Estimated by a model fitted to DFT

We ran ML-predicted HSE on the Sc–Ta complex (Sc$_{Al}$–Ta$_{Al}$) in corundum (Al$_{2}$O$_{3}$) (remark: shallow levels aren't counted) and found that its transition level above valence band (+1/0) is 5.64 eV.